Estimated by a model fitted to DFT

According to ML-estimated HSE06, the nearest-neighbour pair of Li on the Hf sublattice and Zr substituting for Hf in monoclinic HfO2 (remark: shallow levels aren't counted) has a transition level above valence band (+1/0) of 0.67 eV.
According to estimated DFT-HSE06, a missing C atom complexed with the vanadium interstitial in 4H-SiC has a complex binding energy for neutral pair from neutral constituents (isolated defects minus complex) of 3.89 eV.
According to ML-predicted HSE06, Cd in place of one Zr atom paired with Nb substituting for Zr in monoclinic ZrO2 (remark: shallow levels aren't counted) has a ε(+2/+1) referenced to the valence band edge of 0.27 eV.
According to ML-estimated HSE06, the Ti-on-Al substitution and W at a site normally held by Al on neighbouring sites in alpha-Al2O3 in R-3c has a binding energy of the pair in charge state 0 of 0.52 eV.